Estimates for ideal, clean interfaces

Crystal & Functional & Remark & Result \\
\hline
Fd-3m Si(100) on Pbca PdSe2(001) & ML-estimated r²SCAN+rVV10 & - & work of separation (WoS) 1.16 J m-2 \\
InGaP2 (112) [zincblende (110)]/AlP (110) stack & ML-estimated r²SCAN+rVV10 & - & work of separation (WoS) 2.11 J m-2 \\
cubic TaN (100)/LaCrO3 (001) stack & ML-estimated r²SCAN+rVV10 & this method failed a lab check: work of separation & work of separation (WoS) 2.12 J m-2 \\
I222 Ag2BaSnS4(001) on Fm-3m KBr(110) & ML-estimated r²SCAN+rVV10 & - & work of separation (WoS) 0.42 J m-2 \\
PdCoO2 (01-15)/FeP2 (010) stack & ML-estimated r²SCAN+rVV10 & this method failed a lab check: work of separation & work of separation (WoS) 2.54 J m-2 \\
Zr3Te (110)/Cu3Al (021) stack & ML-estimated r²SCAN+rVV10 & - & work of separation (WoS) 3.28 J m-2 \\
Al (100)/TiIr3 (110) stack & ML-estimated r²SCAN+rVV10 & - & work of separation (WoS) 5.43 J m-2 \\
Fd-3m NdPt2(110) on P63/mcm Hf5Ge3(10-10) & ML-estimated r²SCAN+rVV10 & - & work of separation (WoS) 4.29 J m-2 \\
Ag3Sn (001)/CdZnTe2 (001) [zincblende (100)] stack & ML-estimated r²SCAN+rVV10 & this method failed a lab check: work of separation & work of separation (WoS) 0.6 J m-2 \\
Cr (110)/CuAl2-structured Mo2B (101) interface & ML-estimated r²SCAN+rVV10 & this method has passed no lab check, and failed one on pairs that react & interfacial cleavage energy 4.3 J m-2 \\
Hf (0001)/SrMg2Bi2 (0001) stack & ML-estimated r²SCAN+rVV10 & this method failed a lab check: work of separation & work of separation (WoS) 1.72 J m-2 \\
Cu (110)/NiSi3P4 (102) stack & ML-estimated r²SCAN+rVV10 & this method failed a lab check: work of separation & work of separation (WoS) 2.18 J m-2 \\
NiSi2 (110)/TiB2 (0001) stack & ML-estimated r²SCAN+rVV10 & - & work of separation (WoS) 4.67 J m-2 \\
CuTe (001)/K (110) stack & ML-estimated r²SCAN+rVV10 & - & work of separation (WoS) 0.86 J m-2 \\
TiGa3 (001)/Yb (100) stack & ML-estimated r²SCAN+rVV10 & - & work of separation (WoS) 2.33 J m-2 \\
TiO2 (100) (P42/mnm)/ZnSnF6 (11-20) stack & ML-estimated r²SCAN+rVV10 & - & work of separation (WoS) 1.1 J m-2 \\